ML-r²SCAN+rVV10 gives RbO3 in No. 2 an estimated gap slope with log volume of 0.6 eV.

ML-r²SCAN+rVV10 gives Er3SeO6Cl3 in No. 176 a Young's modulus of 113 GPa.